Calculated results with some random noise added

Compound & Space group & Case & Theory & Remark & Result \\
\hline
alpha-quartz SiO2 & P3221 & S on O's site next to S on O's site & approximate HSE & at or just beyond a band edge in HSE06 & transition level ε(0/−1) measured from the VBM 7.57 eV \\
monoclinic HfO2 & P2_1/c & point defect S_{O} & approximate HSE & the host may rearrange around S_O(+6); S_O(+6) may not be converged & transition level ε(+6/+4) measured from the VBM 1.04 eV \\
zinc-blende BN & - & manganese diffusing interstitially, +2 charge state, unpaired electrons: 1 & approximate HSE & If the spin changes on the way, to 3 unpaired electrons, the barrier in r2SCAN could be as low as 2.72 eV; If the spin changes on the way, to 3 unpaired electrons, the barrier in HSE06 could be as low as 2.59 eV & E_mig for 3D diffusion 3.15 eV \\
3C-SiC & F-43m & vacancy of C next to a vacancy of C & approximate HSE & - & transition level ε(+2/+1) measured from the VBM 1.78 eV \\
monoclinic Ga2O3 & - & Cl_{O}-Zr_{Ga} pair & approximate HSE & - & E_b (energy released on pairing) for neutral defects -1.12 eV \\
wurtzite AlN & P6_3mc & Li_{Al}-Y_{Al} pair & approximate HSE & - & transition level ε(−1/−2) measured from the VBM 2.18 eV \\
beta-Si3N4 & P63/m & Al on Si's site next to C on Si's site & approximate HSE & - & transition level ε(0/−1) measured from the VBM 1.08 eV \\
zinc-blende ZnSe & F-43m & Al_{Zn}-V_{Zn} pair & approximate HSE & - & E_b (energy released on pairing) for (Al_{Zn}–V_{Zn})^{×} from Al_{Zn}^{•} + V_{Zn}′ 0.51 eV \\